Estimated by a model fitted to DFT

compound & space group & system & method & remark & result \\
\hline
cubic C & Fd$\bar{3}$m, #227 & substitutional S atom paired with interstitial O & surrogate HSE06 & - & complex binding energy for $\mathrm{S_{C}}^{0}$ + $\mathrm{O_{i}}^{0}$ → ($\mathrm{S_{C}}$-$\mathrm{O_{i}}$)$^{0}$ (positive if bound) 4.39 eV \\
ZB InP & - & Ga replacing P paired with interstitial Ni & ML-predicted HSE06 & - & complex binding energy for E$_F$ at the CBM (positive if bound) 0.39 eV \\
B3 AlAs & - & Zr replacing Al paired with interstitial Fe & surrogate HSE06 & shallow levels aren't counted & E(2+/+) - E$_{VBM}$ 0.57 eV \\
hexagonal La$_2$O$_3$ & P$\bar{3}$m1, #164 & Ti replacing La paired with interstitial H & estimated HSE06 & shallow levels aren't counted & E(2+/0) - E$_{VBM}$ 3.25 eV \\
Cu2O & Pn-3m & As on O's site next to interstitial Cr & ML-estimated HSE06 & - & complex binding energy for $\mathrm{As_{O}}^{0}$ + $\mathrm{Cr_{i}}^{2+}$ → ($\mathrm{As_{O}}$-$\mathrm{Cr_{i}}$)$^{2+}$ (positive if bound) 1.02 eV \\
beta-Ga$_2$O$_3$ & C2/m, #12 & O on the Ga site paired with a missing O atom & ML-predicted HSE06 & shallow levels aren't counted & E$_{CBM}$ - E(+/0) 1.16 eV \\
AlN & P63mc & Mo migration by the vacancy mechanism, wurtzite, on Al's site, paired with a vacancy of Al, charge -2 & ML-estimated r²SCAN & - & migration barrier 3.08 eV \\
c-In$_2$O$_3$ & - & Sc replacing In paired with interstitial F & ML-estimated HSE06 & - & complex binding energy for $\mathrm{Sc_{In}}^{0}$ + $\mathrm{F_{i}}^{-}$ → ($\mathrm{Sc_{In}}$-$\mathrm{F_{i}}$)$^{-}$ (positive if bound) 0.29 eV \\
cubic GaAs & - & Br replacing As paired with P replacing As & surrogate HSE06 & shallow levels aren't counted & E(2+/0) - E$_{VBM}$ 1 eV \\
romarchite (SnO) & - & Sr replacing Sn paired with a missing O atom & surrogate HSE06 & - & complex binding energy for $\mathrm{Sr_{Sn}}^{0}$ + $\mathrm{v_{O}}^{2+}$ → ($\mathrm{Sr_{Sn}}$-$\mathrm{v_{O}}$)$^{2+}$ (positive if bound) 0.14 eV \\
sapphire (Al$_2$O$_3$) & - & W replacing Al paired with interstitial Ni & surrogate HSE06 & - & complex binding energy for $\mathrm{W_{Al}}^{2+}$ + $\mathrm{Ni_{i}}^{+}$ → ($\mathrm{W_{Al}}$-$\mathrm{Ni_{i}}$)$^{3+}$ (positive if bound) -0.52 eV \\
α-quartz SiO2 & P3221 & Sr on Si's site next to a vacancy of Si & surrogate HSE06 & - & complex binding energy for $\mathrm{Sr_{Si}}^{-}$ + $\mathrm{v_{Si}}^{0}$ → ($\mathrm{Sr_{Si}}$-$\mathrm{v_{Si}}$)$^{-}$ (positive if bound) 4 eV \\
c-Si & - & substitutional As atom paired with interstitial Mn & ML-predicted HSE06 & - & complex binding energy for $\mathrm{As_{Si}}^{+}$ + $\mathrm{Mn_{i}}^{0}$ + e⁻ → ($\mathrm{As_{Si}}$-$\mathrm{Mn_{i}}$)$^{0}$ (positive if bound) 0.36 eV \\
hexagonal zinc oxide (ZnO) & P6$_3$mc, #186 & interstitial vanadium diffusion, wurtzite, q = 0 & ML-predicted r²SCAN & - & migration barrier 0.96 eV \\
monoclinic indium gallium zinc oxide (InGaZnO$_4$) & P2/m, #10 & interstitial Mn paired with interstitial vanadium, an ordered alloy & ML-predicted HSE06 & shallow levels aren't counted & E(4+/3+) - E$_{VBM}$ 1.53 eV \\
cubic zinc sulfide (ZnS) & F$\bar{4}$3m, #216 & Sn–vacancy pair moving on the Zn sublattice, zinc-blende, q = 0 & ML-r²SCAN & - & migration barrier 1.65 eV \\
zinc-blende CdTe & F$\bar{4}$3m, #216 & Ca replacing Cd paired with Si replacing Te & ML-HSE06 & - & complex binding energy for $\mathrm{Ca_{Cd}}^{0}$ + $\mathrm{Si_{Te}}^{2+}$ → ($\mathrm{Ca_{Cd}}$-$\mathrm{Si_{Te}}$)$^{2+}$ (positive if bound) 0.34 eV \\
rutile SnO$_2$ & - & interstitial Cu paired with interstitial Cu & estimated HSE06 & shallow levels aren't counted & E(+/0) - E$_{VBM}$ 2.76 eV \\
beta-Si$_3$N$_4$ & - & interstitial C paired with interstitial K & ML-estimated HSE06 & shallow levels aren't counted & E(3+/2+) - E$_{VBM}$ 0.15 eV \\
monoclinic HfO$_2$ & P2$_1$/c, #14 & Li replacing Hf paired with Mn replacing Hf & surrogate HSE06 & - & complex binding energy for $\mathrm{Li_{Hf}}^{-}$ + $\mathrm{Mn_{Hf}}^{-}$ → ($\mathrm{Li_{Hf}}$-$\mathrm{Mn_{Hf}}$)$^{2-}$ (positive if bound) 0.94 eV \\
4H-SiC & P63mc & Pd on Si's site next to Sc on Si's site & ML-predicted HSE06 & - & complex binding energy for $\mathrm{Pd_{Si}}^{+}$ + $\mathrm{Sc_{Si}}^{0}$ → ($\mathrm{Pd_{Si}}$-$\mathrm{Sc_{Si}}$)$^{+}$ (positive if bound) 0.41 eV \\
2H-MoS$_2$ & - & Si replacing Mo paired with a missing Mo atom & surrogate HSE06 & shallow levels aren't counted & E(0/−) - E$_{VBM}$ 0.21 eV \\
cubic Ge & Fd$\bar{3}$m, #227 & Co–vacancy pair moving on the Ge sublattice, diamond-cubic, q = -2 & surrogate r²SCAN & - & migration barrier 0.9 eV \\
cubic magnesium oxide (MgO) & Fm$\bar{3}$m, #225 & $\mathrm{C_{i}}$ diffusion, rock-salt, q = -2 & estimated r²SCAN & - & migration barrier 2.24 eV \\